# Approximate values from a learned model for materials that may not exist

- junction between β-In₀.₂₅Al₀.₇₅GaO₃ and β-In₀.₅Al₁.₅O₃, (001) orientation, at the in-plane lattice constant of β-Ga₂O₃: an ML model of a dielectric-dependent hybrid with spin–orbit coupling (remark: this method failed a lab check) hole barrier from the first layer into the second 0.23 eV
- junction between LaScO₃ and NaSbO₃, (001) orientation, at the in-plane lattice constant of PbTiO₃: an ML model of a dielectric-dependent hybrid with spin–orbit coupling (remark: this method failed a lab check) hole barrier from the first layer into the second 0.73 eV
- β-AlIn0.5Ga0.5O3/β-Al1.5Ga0.5O3 on β-Ga2O3(001): an ML model of a dielectric-dependent hybrid with spin–orbit coupling (remark: this method failed a lab check) hole barrier from the first layer into the second 0.35 eV
- LaScO3/AgSbO3 on AgNbO3(001): an ML model of a dielectric-dependent hybrid with spin–orbit coupling (remark: this method failed a lab check) hole barrier from the first layer into the second -0.58 eV
- junction between β-AlGaO₃ and β-In₀.₅Al₁.₅O₃, (001) orientation, at the in-plane lattice constant of β-Ga₂O₃: an ML model of a dielectric-dependent hybrid with spin–orbit coupling (remark: this method failed a lab check) hole barrier from the first layer into the second 0.14 eV
- junction between Ba₀.₅Sr₀.₅Hf₀.₇₅Ti₀.₂₅O₃ and BaTi₀.₇₅Zr₀.₂₅O₃, (001) orientation, at the in-plane lattice constant of BiGaO₃: an ML model of a dielectric-dependent hybrid with spin–orbit coupling (remark: this method failed a lab check) hole barrier from the first layer into the second -0.25 eV
- junction between Pb₀.₅Sr₀.₅TiO₃ and CaSnO₃, (001) orientation, at the in-plane lattice constant of LaScO₃: an ML model of a dielectric-dependent hybrid with spin–orbit coupling (remark: this method failed a lab check) hole barrier from the first layer into the second 1.70 eV
- PbZrO3/Ba0.5Pb0.5HfO3 on BaTiO3(001): an ML model of a dielectric-dependent hybrid with spin–orbit coupling (remark: this method failed a lab check) hole barrier from the first layer into the second 0.37 eV
- junction between BaSnO₃ and KNb₀.₇₅Ta₀.₂₅O₃, (001) orientation, at the in-plane lattice constant of BaSn₀.₅Ti₀.₅O₃: an ML model of a dielectric-dependent hybrid with spin–orbit coupling (remark: this method failed a lab check) hole barrier from the first layer into the second -0.59 eV
- β-Al0.75Ga1.25O3/β-Al0.75In0.5Ga0.75O3 on β-In0.25Ga1.75O3(001): an ML model of a dielectric-dependent hybrid with spin–orbit coupling (remark: this method failed a lab check) hole barrier from the first layer into the second -0.07 eV
- junction between SrZrO₃ and Pb₀.₅Sr₀.₅SnO₃, (001) orientation, at the in-plane lattice constant of K₀.₅Na₀.₅NbO₃: an ML model of a dielectric-dependent hybrid with spin–orbit coupling (remark: this method failed a lab check) hole barrier from the first layer into the second -0.98 eV
- β-Al0.5In0.5GaO3/β-Al1.25Ga0.75O3 on β-Ga2O3(−201): an ML model of a dielectric-dependent hybrid with spin–orbit coupling (remark: this method failed a lab check) hole barrier from the first layer into the second 0.68 eV
- junction between β-Al₀.₂₅In₀.₂₅Ga₁.₅O₃ and β-Ga₀.₇₅Al₁.₂₅O₃, (010) orientation, at the in-plane lattice constant of β-Al₀.₂₅In₀.₅Ga₁.₂₅O₃: an ML model of a dielectric-dependent hybrid with spin–orbit coupling (remark: this method failed a lab check) hole barrier from the first layer into the second 0.08 eV
- CaTiO3/KNbO3 on SrTiO3(001): an ML model of a dielectric-dependent hybrid with spin–orbit coupling (remark: this method failed a lab check) hole barrier from the first layer into the second 0.05 eV
- junction between β-Ga₀.₇₅Al₁.₂₅O₃ and β-InGaO₃, (001) orientation, at the in-plane lattice constant of β-Al₁.₅In₀.₂₅Ga₀.₂₅O₃: an ML model of a dielectric-dependent hybrid with spin–orbit coupling (remark: this method failed a lab check) hole barrier from the first layer into the second -0.63 eV
- β-Al0.75Ga1.25O3/β-In0.25Ga1.75O3 on β-Al0.25In0.25Ga1.5O3(001): an ML model of a dielectric-dependent hybrid with spin–orbit coupling (remark: this method failed a lab check) hole barrier from the first layer into the second -0.01 eV